Estimates, from a fitted model

For each compound: ML-estimated bulk modulus [GPa]; ML-estimated enthalpy of formation [eV/atom]
NH4P4O6Br: 18 -1.37
La0.2Pr0.8: 29 -0.06
NiNaH3: 61 -0.19
CaGd3HfNb3O15: 150 -3.44
Ba5F3: 21 -2.40
In2Ti2O7: 210 -2.65
MnNaBr3: 19 -1.47
Al2Si0.935O4.85F1.15H0.408: 160 -3.32
I4/mmm PbGaBrO2: 49 -1.59
Pd3K2S4: 26 -0.78
Zn2HfNaBaF11: 59 -3.46
Sc4Zn: 62 -0.26
Al2Ti7Si6: 140 -0.73
GaNiTe2: 43 -0.39
Sr3Bi1.06Cl0.0097N0.9603O0.05: 50 -1.08
MnBr2O6: 21 -0.43
Mg2YP2: 67 -1.16
AlHfVN: 180 -1.00
Pt3Ni5: 220 -0.09
Ti4I2.5Se2.5: 36 -1.09
Im-3 YCo4P12: 150 -0.58
Y6Si4Ni2P11: 100 -1.03
iron sesquisulfide: 62 -0.54
Mg0.06Cd0.94O: 140 -1.41